ML-DFT (r2SCAN) gives GdMgCoNi3 (space group R3m) a reflectivity at the dip of 50.3 %.
ML-DFT (r2SCAN) gives La$_2$MgZrRh$_4$ (space group R-3m) a reflectivity at the dip of 44.2 %.
ML-DFT (r2SCAN) predicts that CaVRu₂ (space group P4/mmm, No. 123) has a reflectivity at the dip of 55.0 %.
ML-DFT (r2SCAN) gives Y$_{15}$NpAs$_4$S$_{13}$ (space group P2) a reflectivity at the dip of 12.3 %.
ML-r2SCAN+U predicts that TiP4Rh3O16 (space group P-3) has a reflectivity at the dip of 13.0 %.
ML-DFT (r2SCAN) predicts that Sc2B2N (space group P2) has a reflectivity at the dip of 32.0 %.
ML-DFT (r2SCAN) gives Hf$_4$MoZn$_3$ (space group P4/mmm) a reflectivity at the dip of 47.9 %.
ML-DFT (r2SCAN) predicts that TaScMn$_2$ (space group P4/mmm) has a reflectivity at the dip of 39.0 %.